Estimates from a network trained on simulations for real and hypothetical materials (not calculations)

crystal & space group & system & functional & remark & result \\
\hline
AgZnInTe$_{3}$ & C222 & (031) face & ML-r2SCAN+rVV10 & - & ionization potential 5.32 eV \\
In$_{0.9375}$Ga$_{0.0625}$As$_{0.75}$P$_{0.25}$/InAs interface on InP(001) & - & - & ML-HSE06+SOC & this method failed a lab check & hole barrier from the first layer into the second -0.14 eV \\
C$_{20}$H$_{24}$Mo$_{2}$N$_{2}$O$_{8}$ & P-1 & - & ML-r2SCAN+rVV10 & - & mean electron mass 10.2 electron masses \\
Cu$_{7}$Se$_{3}$Te & Cm & - & ML-r2SCAN & - & energy of formation -0.12 eV per atom \\
CaNi$_{2}$Si$_{2}$ & P4/nmm & (100) face & ML-r2SCAN & - & work function 3.97 eV \\
Ca$_{3}$MgGe$_{2}$O$_{8}$ & C2/c & - & ML-r2SCAN & - & energy of formation -2.71 eV per atom \\
Mn$_{5}$CoPd$_{9}$Pt$_{7}$ & Amm2 & - & ML-r2SCAN & - & energy of formation -0.38 eV per atom \\
C$_{11}$H$_{16}$N$_{4}$O$_{5}$ & P2$_{1}$ & - & ML-r2SCAN & - & mean linear thermal expansion at 300 K 22.3 ppm/K \\
MgHgSiS$_{4}$ & I-4 & (110) face & ML-r2SCAN+rVV10 & - & surface energy 0.60 J/m² \\
AgInTeSe & Cc & Te on Se's site, in the growth that favours it most & ML-r2SCAN+rVV10 with HSE06 band edges & further charges may be stable & formation energy with Fermi level in mid gap -0.03 eV \\
In$_{0.875}$Ga$_{0.125}$As$_{0.875}$P$_{0.125}$/CdSe interface on ZnTe(110) & - & - & ML-HSE06+SOC & this method failed a lab check & electron barrier from the first layer into the second 0.29 eV \\
C$_{8}$H$_{6}$O$_{3}$W & P2$_{1}$/c & - & ML-HSE06 & - & electronic permittivity 3.24 \\
BN (110) (zinc blende type) with a TiAl (101) overlayer & - & - & ML-r2SCAN+rVV10 & this method failed a lab check & work of separation 2.28 J/m² \\
monolayer MoSi2N4 on AuIn2(111) & - & - & ML-r2SCAN+rVV10 with HSE06 band edges & this method failed a lab check & electron barrier 0.26 eV \\
eulytite (Bi$_{4}$Si$_{3}$O$_{12}$) & - & $\mathrm{As_{i}}$ center & an ML model of the study of a defect (r2SCAN, against HSE06's band edges) & further charges may be stable & defect's formation energy in mid-gap, under the growth that favours it 3.71 eV \\
ScNi$_{3}$ & P-4m2 & neutral $\mathrm{V_{Ni}}$ center, Ni-rich & ML-r2SCAN & - & defect formation energy 1.06 eV \\
K$_{4}$Ta$_{3}$O$_{10}$ & I4/mmm & (102) face & ML-r2SCAN & - & work function 5.50 eV \\
GaOBr & P3m1 & - & ML-r2SCAN+rVV10 & - & energy of formation -1.51 eV per atom \\
GaAs/Hg$_{x}$Mg$_{1-x}$Se (x = 0.6875) interface on ZnTe(001) & - & - & ML-HSE06+SOC & this method failed a lab check & electron barrier from the first layer into the second -0.41 eV \\
Hf$_{4}$SnS$_{9}$ & R-3m & (0001) face & ML-r2SCAN+rVV10 & - & ionization potential 5.91 eV \\
La$_{2}$Zr$_{2}$O$_{7}$ (110) (Fd-3m) with a Ge (111) (Fd-3m) overlayer & - & - & ML-r2SCAN+rVV10 & this method failed a lab check & work of separation 0.89 J/m² \\
Al3Ga4Se6S & P63/mmc & S and Ga on each other's sites, charge: 0 & ML-r2SCAN+rVV10 & - & energy to exchange two nearby atoms 3.23 eV \\
V8Pd4Dy & I4/mmm & (110) slab & ML-r2SCAN & - & surface energy 2.02 J/m² \\
TiRe$_{4}$Si & Cmmm & - & ML-r2SCAN, quasi-harmonic to first order & - & mean linear thermal expansion at 300 K by r2SCAN 5.3 10⁻⁶/K \\